Machine-learning estimates for materials that may not exist (not first-principles results).

* Ca3 Mn1 Zn1 in C2/m, No. 12: ML-r²SCAN modulus of rigidity (G) 14 GPa
* Mg1 Mn3 O6 Te2 in Pa-3, No. 205, point defect Nb_{Mg}: ML-r2SCAN with HSE06 band edges (remark: further charges may be stable) ε(0/+) − Ev 2.1 eV
* In5 P3 S3 in Cm, No. 8: ML-r2SCAN+rVV10 predicted bandgap energy 1.3 eV
* MnTi gate electrode on amorphous Al2O3: ML-r²SCAN (remark: a learned potential made the glass; this method failed a lab check) effective workfunction Φ_eff 3.7 eV
* Al1 O4 W1 in C2/m, No. 12, point defect C_{O}: ML-r2SCAN with HSE06 band edges (remark: further charges may be stable) ε(-/0) − Ev 1.7 eV
* Mo3 Ti1(001) surface in Imma, No. 74: ML-r²SCAN vacuum work function 4.6 eV
* Si0.25Ge0.75/Si0.4375Ge0.5625 on In0.47Al0.53As(110): ML-HSE06 with spin–orbit coupling (remark: this method failed a lab check) conduction band offset of Si0.4375Ge0.5625 with respect to Si0.25Ge0.75 0.0 eV
* B3 Ca1 N1 in P21/c, No. 14, point defect V_{N}×, in the nitrogen-rich limit: ML-r²SCAN defect formation energy 4.3 eV